Rough figures, taken from calculations and perturbed at random

crystal; system; theory; remark; result
4H-SiC; first-neighbour pair formed by the V_C defect and Ti substituting for Si; approximate HSE06; -; 0/-1 level below the conduction band minimum 1.23 eV
ferroelectric orthorhombic HfO2; nearest-neighbour pair of an extra O atom between lattice sites and Ti substituting for Hf; approximate HSE06; Ti_Hf–O_i(-6) may not be converged; depth of the -4/-6 level below the CBM 0.36 eV